# Properties predicted by machine learning for known or invented materials (not simulated directly)

| Compound | Theory | Remark | Result |
|---|---|---|---|
| In0.75Ga0.25As0.5P0.5/Zn0.1875Cd0.3125Mg0.5S interface grown on Ge(110) | ML-HSE06 + spin-orbit coupling | this method failed a lab check | valence band offset (In0.75Ga0.25As0.5P0.5 relative to Zn0.1875Cd0.3125Mg0.5S) 1.98 eV |
| MgS0.875Te0.125/Zn0.9375Mg0.0625Se on AlAs0.5P0.5(001) | ML-HSE06 + spin-orbit coupling | this method failed a lab check | valence band offset (MgS0.875Te0.125 relative to Zn0.9375Mg0.0625Se) -0.53 eV |
| Al0.3125Ga0.6875Sb/CdSe on InP(001) | ML-HSE06 + spin-orbit coupling | this method failed a lab check | valence band offset (Al0.3125Ga0.6875Sb relative to CdSe) 1.49 eV |
| Al0.1875Ga0.8125P0.5625Sb0.4375/In0.625Al0.1875Ga0.1875As0.5Sb0.5 interface grown on GaSb(001) | ML-HSE06 + spin-orbit coupling | this method failed a lab check | valence band offset (Al0.1875Ga0.8125P0.5625Sb0.4375 relative to In0.625Al0.1875Ga0.1875As0.5Sb0.5) 0.07 eV |
| AlAs/Al0.9375Ga0.0625As0.8125P0.1875 interface grown on InP(001) | ML-HSE06 + spin-orbit coupling | this method failed a lab check | valence band offset (AlAs relative to Al0.9375Ga0.0625As0.8125P0.1875) 0.00 eV |
| In0.625Ga0.375As0.5625P0.4375/MgSe1−xTex (x = 0.5) interface grown on In0.625Al0.375As(001) | ML-HSE06 + spin-orbit coupling | this method failed a lab check | valence band offset (In0.625Ga0.375As0.5625P0.4375 relative to MgSe0.5Te0.5) 0.73 eV |
| Hg0.5625Zn0.3125Cd0.125S0.125Se0.875/Al0.25Ga0.75P0.25Sb0.75 interface grown on InP(001) | ML-HSE06 + spin-orbit coupling | this method failed a lab check | valence band offset (Hg0.5625Zn0.3125Cd0.125S0.125Se0.875 relative to Al0.25Ga0.75P0.25Sb0.75) -0.83 eV |
| AlSb/In0.1875Al0.8125As0.1875Sb0.8125 interface grown on GaSb(001) | ML-HSE06 + spin-orbit coupling | this method failed a lab check | valence band offset (AlSb relative to In0.1875Al0.8125As0.1875Sb0.8125) 0.00 eV |